At the ML-r²SCAN with HSE06 band edges level, GaAs(110) with a NbRh3 overlayer (remark: this method failed a lab check) shows a Schottky barrier Φ_n of 0.58 eV.
According to ML-r²SCAN with HSE06 band edges, Zr2Cu on InAlP2(001) (remark: this method failed a lab check) has a Schottky barrier Φ_n of 0.92 eV.
At the ML-r²SCAN with HSE06 band edges level, H-terminated diamond(001) with a VAu2 overlayer (remark: this method failed a lab check) shows a Schottky barrier Φ_n of 4.91 eV.
According to ML-r²SCAN with HSE06 band edges, diamond(111) with a TiRe overlayer (remark: this method failed a lab check) has a Schottky barrier Φ_n of 4.17 eV.
According to ML-r²SCAN with HSE06 band edges, AlN(10-10) with a ScCo overlayer (remark: this method failed a lab check) has a Schottky barrier Φ_n of 2.38 eV.
At the ML-r²SCAN with HSE06 band edges level, 6H-SiC(0001) with a Mo3Ge overlayer (remark: this method failed a lab check) shows a Schottky barrier Φ_n of 0.88 eV.
According to ML-r²SCAN with HSE06 band edges, AlAs(001) with a V3Rh overlayer (remark: this method failed a lab check) has a Schottky barrier Φ_n of 0.95 eV.
At the ML-r²SCAN with HSE06 band edges level, O-terminated diamond(111) with a ZrNi2Si2 overlayer (remark: this method failed a lab check) shows a Schottky barrier Φ_n of 3.00 eV.
At the ML-r²SCAN with HSE06 band edges level, Si(001) with a LaZn overlayer (remark: this method failed a lab check) shows a Schottky barrier Φ_n of 0.14 eV.
According to ML-r²SCAN with HSE06 band edges, Y5Ge3 on ZnO(10-10) (remark: this method failed a lab check) has a Schottky barrier Φ_n of -0.25 eV.
At the ML-r²SCAN with HSE06 band edges level, Ta2AlC on InAs(110) (remark: this method failed a lab check) shows a Schottky barrier Φ_n of -0.65 eV.
According to ML-r²SCAN with HSE06 band edges, Si(110) with an YNi overlayer (remark: this method failed a lab check) has a Schottky barrier Φ_n of 0.42 eV.
At the ML-r²SCAN with HSE06 band edges level, c-BN(001) with a Hf2Pd overlayer (remark: this method failed a lab check) shows a Schottky barrier Φ_n of 3.00 eV.
At the ML-r²SCAN with HSE06 band edges level, TiC on GaN(10-10) (remark: this method failed a lab check) shows a Schottky barrier Φ_n of 0.65 eV.
According to ML-r²SCAN with HSE06 band edges, Si(001) with a Ni overlayer, with segregated Y (remark: this method failed a lab check) has a Schottky barrier Φ_n of 0.39 eV.
According to ML-r²SCAN with HSE06 band edges, O-terminated diamond(001) with a TiC overlayer (remark: this method failed a lab check) has a Schottky barrier Φ_n of 3.50 eV.